Machine-learning estimates, not calculations

At the ML-predicted r2SCAN+rVV10 level, Rb₂Se(110) on top of Sr₂Ta₂O₇(010) shows a work of separation of 0.7 J/m2. According to ML-predicted r2SCAN+rVV10, TmTl(110) on top of GeSe(001) (remark: this method failed a lab check: work of separation) has a work of separation of 1.5 J/m2. At the ML-predicted r2SCAN+rVV10 level, V₂GaC(0001) on top of MoC(10-11) shows a work of separation of 4.9 J/m2. According to ML-predicted r2SCAN+rVV10, SrHg(111) on top of Co₂MnGe(100) has a work of separation of 2.4 J/m2. At the ML-predicted r2SCAN+rVV10 level, I41/amd Sn(110) on I41md TaP(001) shows a work of separation of 3.2 J/m2. At the ML-predicted r2SCAN+rVV10 level, Cu(100) on top of LuNbO₄(110) (remark: this method failed a lab check: work of separation) shows a work of separation of 1 J/m2. At the ML-predicted r2SCAN+rVV10 level, P63/mmc Zr(0001) on Cmcm InVO4(010) (remark: this method failed a lab check: work of separation) shows a work of separation of 4.1 J/m2. At the ML-predicted r2SCAN+rVV10 level, Si-terminated W₅Si₃(110) with a Be(0001) overlayer (remark: this method has passed no lab check, and failed one on pairs that react) shows a work of separation of 2.2 J/m2. At the ML-predicted r2SCAN+rVV10 level, Pm-3m PdCu3(100) on Pm-3m Pd3Sn(100) shows a work of separation of 3.7 J/m2. According to ML-predicted r2SCAN+rVV10, LiTaO₃(11−20) with a Ru(0001) overlayer (remark: this method failed a lab check: a work of adhesion's change between two substrates) has a work of separation of 1.6 J/m2. At the ML-predicted r2SCAN+rVV10 level, Ta₂N(10-10) on top of LaNi₂(100) shows a work of separation of 3.6 J/m2. At the ML-predicted r2SCAN+rVV10 level, SrMg(100) on top of ScGe₂(010) shows a work of separation of 2.2 J/m2. According to ML-predicted r2SCAN+rVV10, MoC(10-10) on top of PtAs₂(110) (remark: this method failed a lab check: work of separation) has a work of separation of 2.6 J/m2. According to ML-predicted r2SCAN+rVV10, I4/mmm SrGa4(101) on Pnma NiSi(111) has a work of separation of 2.4 J/m2. According to ML-predicted r2SCAN+rVV10, KCl(001) with a Mg(0001) overlayer (remark: this method failed a lab check: a work of adhesion's change between two substrates) has a work of separation of 0.2 J/m2. According to ML-predicted r2SCAN+rVV10, MgTe(10-10) on top of BaTe₂(100) has a work of separation of 0.9 J/m2. According to ML-predicted r2SCAN+rVV10, P21/c MoO2(10-1) on I-42d AgInSe2(101) (remark: this method failed a lab check: work of separation) has a work of separation of 0.6 J/m2. At the ML-predicted r2SCAN+rVV10 level, Fm-3m Ir(100) on P4/nmm InBi(001) shows a work of separation of 3 J/m2. According to ML-predicted r2SCAN+rVV10, P4/mmm CoPt(101) on Fm-3m VH2(111) has a work of separation of 3.1 J/m2. According to ML-predicted r2SCAN+rVV10, Ru(10-11) on top of SiO₂(100) (P4₁2₁2) (remark: this method failed a lab check: work of separation) has a work of separation of 2.4 J/m2. According to ML-predicted r2SCAN+rVV10, MgI₂(0001) on top of Se(10-10) has a work of separation of 0.2 J/m2. According to ML-predicted r2SCAN+rVV10, BeF₂(10-10) on top of GaF₃(01-12) has a work of separation of 1.9 J/m2. At the ML-predicted r2SCAN+rVV10 level, ThNi₂(0001) on top of InN(0001)A (remark: this method failed a lab check: work of separation) shows a work of separation of 3.3 J/m2. According to ML-predicted r2SCAN+rVV10, IrGe₄(0001) on top of Nb₆C₅(11-1) has a work of separation of 3.4 J/m2.